Estimated by a model fitted to DFT

NbRh<sub>3</sub> (100)/SiC (100) (F-43m) junction by ML-r2SCAN+rVV10 (remark: this method failed a lab check: work of separation) -> work of separation 5.8 J/m²
ScAlN<sub>2</sub> (110) [wurtzite (10-10)]/AlInAs<sub>2</sub> (112) [zincblende (110)] junction by ML-r2SCAN+rVV10 -> work of separation 1.4 J/m²
TaRu (101)/IrSi (101) junction by ML-r2SCAN+rVV10 -> work of separation 4.6 J/m²
NiB (111)/Re (10-10) junction by ML-r2SCAN+rVV10 -> work of separation 4.8 J/m²
SrTl (110)/PtIn<sub>2</sub> (111) junction by ML-r2SCAN+rVV10 -> work of separation 1.5 J/m²
P-3m1 Sb2Te(0001) on Im-3m Nb(110) by ML-r2SCAN+rVV10 -> work of separation 2.3 J/m²
ZnAl<sub>2</sub>O<sub>4</sub> (110)/AlInP<sub>2</sub> (112) [zincblende (110)] junction by ML-r2SCAN+rVV10 -> work of separation 1.5 J/m²
NiAl(110) on TiSi-ended Ti5Si3(10−11) (Mn5Si3 structure) by ML-r2SCAN+rVV10 (remark: this method has passed no lab check, and failed one on pairs that react) -> work of separation 2.8 J/m²
I4/mcm Pt3Ge(101) on Pnma SrCaSi(001) by ML-r2SCAN+rVV10 (remark: this method failed a lab check: work of separation) -> work of separation 2.7 J/m²
ZrH<sub>2</sub> (101)/Ba<sub>2</sub>Bi<sub>2</sub>O<sub>5</sub> (100) junction by ML-r2SCAN+rVV10 (remark: this method failed a lab check: work of separation) -> work of separation 1 J/m²
Zr<sub>3</sub>O (0001)/Sr<sub>2</sub>Nb<sub>2</sub>O<sub>7</sub> (010) junction by ML-r2SCAN+rVV10 (remark: this method failed a lab check: work of separation) -> work of separation 2.7 J/m²
Pm-3m ScRh3(111) on P42/mnm ZnF2(101) by ML-r2SCAN+rVV10 (remark: this method failed a lab check: work of separation) -> work of separation 1.4 J/m²
Cr (110) deposited on Si-terminated CoSi (111) by ML-r2SCAN+rVV10 (remark: this method has passed no lab check, and failed one on pairs that react) -> work of separation 3.9 J/m²
Pbam Ti9Se2(010) on Pm-3m YPd3(110) by ML-r2SCAN+rVV10 -> work of separation 3 J/m²
Sr<sub>3</sub>GeO (010)/AgTcO<sub>4</sub> (112) junction by ML-r2SCAN+rVV10 -> work of separation 2 J/m²
NbIr<sub>3</sub> (110)/YGe<sub>3</sub> (010) junction by ML-r2SCAN+rVV10 -> work of separation 4.9 J/m²